Machine-learning estimates, not calculations

At the ML-r2SCAN+rVV10 level, Ti3InN(100) on a TaRu(110) substrate shows an ideal work of separation of 4.62 J m-2.
According to ML-r2SCAN+rVV10, Fm-3m VN(100) on Pbcn AlTaO4(010) (remark: this method failed a lab check: work of separation) has an ideal work of separation of 1.15 J m-2.